Surrogate-model predictions

* dysprosium(0001)/Ru5Si3(110) stack: ML-r2SCAN+rVV10 work of separation W_sep 4.2 J/m2
* P21/c As2S3(010) on Ama2 Sr2SnS4(010): ML-r2SCAN+rVV10 work of separation W_sep 0.39 J/m2
* aluminum nitride (0001)A/AgScO2(0001) stack: ML-r2SCAN+rVV10 work of separation W_sep 2.4 J/m2
* P63/mmc PdTe(0001) on I4/mmm In(101): ML-r2SCAN+rVV10 work of separation W_sep 1.91 J/m2
* hafnium disilicide (001)/terbium nitride (100) stack: ML-r2SCAN+rVV10 (remark: this method failed a lab check: work of separation) work of separation W_sep 2 J/m2
* strontium(0001)/lanthanum fluoride selenide (0001) stack: ML-r2SCAN+rVV10 (remark: this method failed a lab check: work of separation) work of separation W_sep 1.18 J/m2
* Pbca ZnAs(100) on R-3c LaAlO3(10-14): ML-r2SCAN+rVV10 work of separation W_sep 0.72 J/m2
* LaGa2(10-12)/CuPN2(101) stack: ML-r2SCAN+rVV10 (remark: this method failed a lab check: work of separation) work of separation W_sep 3.27 J/m2
* R-3m CaCN2(01-12) on P42/nmc HfO2(100): ML-r2SCAN+rVV10 work of separation W_sep 2 J/m2
* TbMg(100)/calcium tungstate (001) stack: ML-r2SCAN+rVV10 (remark: this method failed a lab check: work of separation) work of separation W_sep 2.52 J/m2
* Zr2InN(10-10)/PtAl(110) stack: ML-r2SCAN+rVV10 work of separation W_sep 2.49 J/m2
* silver(100)/Rb2PtS2(011) stack: ML-r2SCAN+rVV10 (remark: this method failed a lab check: work of separation) work of separation W_sep 0.52 J/m2
* Pt6Si5(001)/Nb4AlC3(0001) stack: ML-r2SCAN+rVV10 work of separation W_sep 4.44 J/m2
* titanium ditelluride (0001)/TbZn(100) stack: ML-r2SCAN+rVV10 work of separation W_sep 1.9 J/m2
* ZrMo2(110)/silicon(110) stack: ML-r2SCAN+rVV10 (remark: this method failed a lab check: work of separation) work of separation W_sep 4.53 J/m2
* ruthenium(10-10)/calcium zirconate (010) stack: ML-r2SCAN+rVV10 (remark: this method failed a lab check: work of separation) work of separation W_sep 1.91 J/m2